Surrogate-model predictions

{"formula": "HfO2 (hafnium oxide)", "sg": "Pca2_1, No. 29", "case": "vacancy–Lu complex (Vac_O–Lu_Hf)", "xc": "ML-HSE06", "remark": "shallow levels aren't counted", "transition level above valence band (+1/0) [eV]": 3.94}
{"formula": "α-alumina", "sg": "R-3c, No. 167", "case": "Cu–Sn complex (Cu_i–Sn_Al)", "xc": "ML-HSE06", "remark": "shallow levels aren't counted", "transition level above valence band (+2/0) [eV]": 5.12}
{"formula": "diamond cubic Si", "sg": "Fd-3m", "case": "Al on Si's site next to O on Si's site", "xc": "surrogate HSE06", "remark": "shallow levels aren't counted", "transition level above valence band (+1/0) [eV]": 0.61}
{"formula": "α-quartz silica", "sg": "P3_221, No. 154", "case": "Cu–Cu complex (Cu_i–Cu_i)", "xc": "ML-predicted HSE06", "remark": "shallow levels aren't counted", "transition level above valence band (0/-2) [eV]": 7.12}
{"formula": "monoclinic zirconia", "sg": "P2_1/c, No. 14", "case": "O–K complex (O_i–K_Zr)", "xc": "ML-estimated HSE06", "remark": "shallow levels aren't counted", "transition level above valence band (-1/-3) [eV]": 2.08}